compound & space group & system & method & ionization energy [eV] \\
\hline
(110)-oriented AgScV$_{2}$O$_{7}$ surface & #5 & from the bulk band edges & ML-r2SCAN & 7.04 \\
(010)-oriented Sc$_{2}$MnS$_{4}$ surface & #36 & from the bulk band edges & ML-r2SCAN & 6.01 \\